These calculated values have been blurred a little, so none is exact

monoclinic ZrO2, Ga on Zr's site next to a vacancy of O; approximate HSE06; stabilization energy of the pair in Ga_Zr(-1) + v_O(0) → Ga_Zr–v_O(-1): 1.53 eV
monoclinic HfO2, Ti_Hf-N_i pair; approximate HSE06 (remark: Ti_Hf–N_i(+5) may not be converged; Ti_Hf–N_i can rearrange into a lower defect; N_i can rearrange into a lower defect); binding energy (positive if they attract) (Ti_Hf(+1) + N_i(+3) + h⁺ → Ti_Hf–N_i(+5)): 1.24 eV
alpha-quartz SiO2 (P3221), C on Si's site next to interstitial Cu; approximate HSE06 (remark: the host may rearrange around C_Si–Cu_i(-1); C_Si–Cu_i can rearrange into a lower defect); 0/-1 level, VBM-referenced: 4.75 eV
SiC (F-43m), diffusing Au interstitials in the +1 charge state, 3C; approximate r2SCAN; rate-limiting migration barrier (in all three dimensions): 1.93 eV
wurtzite GaN, complex of Al substituting for Ga and In in place of one Ga atom; approximate HSE06; pair binding energy for a Fermi level at mid-gap: 0.13 eV
silicon, first-neighbour pair formed by Te substituting for Si and Ge on the Si sublattice; approximate HSE06; complex binding energy, Ge_Si(0) + Te_Si(+2) → Ge_Si–Te_Si(+2): 0.28 eV
cuprite Cu2O, Mg on Cu's site next to a vacancy of O; approximate HSE06 (remark: Mg_Cu–v_O(0) has rearranged away from the named sites); transition level below conduction band (0/-1): 0.06 eV